Machine-learning estimates for materials that may not exist (not calculations):

CoHf electrode on a-HfSiO<sub>4</sub>, interfacial oxygen 2 nm⁻²; ML-r²SCAN (remark: a learned potential made the glass; this method failed a lab check); metal gate effective work function: 4.1 eV
CaCd electrode on a-SiO<sub>2</sub>; ML-r²SCAN (remark: a learned potential made the glass; this method failed a lab check); metal gate effective work function: 3.1 eV
CoTl on amorphous HfO2 with 4.5 O/nm² between them; ML-r²SCAN (remark: a learned potential made the glass; this method failed a lab check); metal gate effective work function: 4.7 eV
IrY electrode on a-ZrO<sub>2</sub>, interfacial oxygen 7 nm⁻²; ML-r²SCAN (remark: a learned potential made the glass; this method failed a lab check); metal gate effective work function: 3.8 eV